Machine-learning estimates, not calculations

{"compound": "4H-silicon carbide", "system": "Al–B complex (Al_C–B_Si)", "method": "ML-estimated DFT-HSE06", "binding energy (isolated defects minus complex) for (Al_C–B_Si)⁺² formed from Al_C⁺² + B_Si⁰ [eV]": 2.45}
{"compound": "HfO2", "space_group": "Pca21", "system": "Y on Hf's site next to interstitial K", "method": "ML-estimated DFT-HSE06", "binding energy (isolated defects minus complex) for neutral pair from neutral constituents [eV]": 5.47}
{"compound": "HfZrO4", "space_group": "Pc", "system": "Y on Hf's site next to interstitial O, an ordered alloy", "method": "ML-predicted DFT-HSE06", "remark": "shallow levels aren't counted", "(+2/+1) defect level above the top of the valence band [eV]": 0.57}
{"compound": "wurtzite gallium nitride", "space_group": "P63mc", "system": "F–C complex (F_N–C_i)", "method": "surrogate DFT-HSE06", "remark": "shallow levels aren't counted", "(+2/+1) defect level above the top of the valence band [eV]": 1.48}
{"compound": "monoclinic ZrO2", "space_group": "P21/c", "system": "Ca on Zr's site next to Mn on Zr's site", "method": "ML-estimated DFT-HSE06", "remark": "shallow levels aren't counted", "(-1/-2) defect level above the top of the valence band [eV]": 1.52}
{"compound": "alpha-alumina", "system": "Si–Zr complex (Si_O–Zr_Al)", "method": "estimated DFT-HSE06", "binding energy (isolated defects minus complex) for (Si_O–Zr_Al)⁺³ formed from Si_O⁺² + Zr_Al⁺¹ [eV]": -0.01}
{"compound": "α-quartz silica", "system": "C–Cr complex (C_Si–Cr_i)", "method": "ML-predicted DFT-HSE06", "binding energy (isolated defects minus complex) for (C_Si–Cr_i)⁺¹ formed from C_Si⁰ + Cr_i⁺¹ [eV]": 1.08}
{"compound": "diamond cubic Si", "space_group": "Fd-3m", "system": "vacancy of Si next to interstitial Mn", "method": "ML-DFT-HSE06", "binding energy (isolated defects minus complex) for (V_Si–Mn_i)⁻¹ formed from V_Si⁻¹ + Mn_i⁰ [eV]": 2.93}
{"compound": "wurtzite aluminum nitride", "system": "Ba–Ga complex (Ba_Al–Ga_Al)", "method": "ML-predicted DFT-HSE06", "remark": "shallow levels aren't counted", "acceptor ionization energy (0/-1) [eV]": 1.63}
{"compound": "InGaZnO4", "space_group": "P2/m", "system": "Sr on In's site next to interstitial K, an ordered alloy", "method": "estimated DFT-HSE06", "binding energy (isolated defects minus complex) for Fermi energy at mid-gap [eV]": 0.49}
{"compound": "2H-WSe2", "space_group": "P63/mmc", "system": "Re on W's site next to Si on W's site", "method": "estimated DFT-HSE06", "binding energy (isolated defects minus complex) for (Re_W–Si_W)⁻¹ formed from Re_W⁺¹ + Si_W⁻² [eV]": 0.8}